# Predictions of a model fitted to DFT for real and hypothetical materials (not calculations)

crystal & symmetry & system & functional & remark & E(0/-1) - E$_{VBM}$ [eV] \\
\hline
ZrOS & P213 & C on O's site & ML-HSE06 hybrid DFT & further charges may be stable & 1.69 \\
VMg$_2$N$_3$ & Cmc2$_1$, No. 36 & Si$_{N}$ & ML-HSE06 hybrid DFT & further charges may be stable & 2.16 \\
Bi$_2$CdK$_4$ & R$\bar{3}$m, No. 166 & Bi$_{Cd}$ & ML-r2SCAN with HSE06 band edges & further charges may be stable & 0.85 \\
AlMg$_6$Ca$_3$N$_7$ & P6$_3$/m, No. 176 & As$_{N}$ & ML-r2SCAN with HSE06 band edges & further charges may be stable & 3.23 \\
ordered Ga$_{0.2}$Al$_{0.8}$P & Imm2, No. 44 & C$_{P}$ & ML-HSE06 hybrid DFT & further charges may be stable & 0.05 \\
aluminum arsenide (AlAs) & F$\bar{4}$3m, No. 216 & C$_{As}$ & ML-r2SCAN with HSE06 band edges & further charges may be stable & 0.07 \\
Np$_3$FeK$_2$O$_{12}$ & C2/m, No. 12 & N$_{O}$ & ML-HSE06 hybrid DFT & further charges may be stable & 1.78 \\
FeAg$_2$SiS$_4$ & Pmn2$_1$, No. 31 & Fe$_{Ag}$ & ML-DD-RSH-CAM & further charges may be stable & 3.44 \\